Estimates for ideal, clean interfaces

1. Al (111) coating on Sr-terminated SrZrO3 (101): ML-estimated r²SCAN+rVV10 (remark: this method failed a lab check: a work of adhesion's change between two substrates) ideal work of separation 1.18 J m⁻²
2. TbZn (110)/CuInSe2 (110) junction: ML-estimated r²SCAN+rVV10 (remark: this method failed a lab check: work of separation) ideal work of separation 1.74 J m⁻²